Neural-network predictions for real and hypothetical materials

We ran ML-r2SCAN+rVV10 on the (010) surface of monoclinic NaNdSe₂ (sodium neodymium selenide) in Cm, monoclinic and found that its surface formation energy is 0.78 J m⁻². When Cd-site Al in rhombohedral ordered Mg₀.₅Cd₀.₅Se in R3m, rhombohedral is calculated with ML-DFT-HSE06 (remark: further charges may be stable), the donor level (1+/0) above E_v is 2.32 eV. When Sc migration by the vacancy mechanism in ScVO4 in I41/amd (charge: 3, path: the easiest) is calculated with ML-HSE06 on a learned potential's paths, the migration energy ΔE_m is 2.02 eV. When amorphous SiO2/HfO2 with an oxide layer of 50% Th and 50% Ti is calculated with ML-DFT-r2SCAN (remark: a learned potential made the glass; this method failed a lab check; the HfO2 is largely crystalline), the ΔV_th is -0.218 V.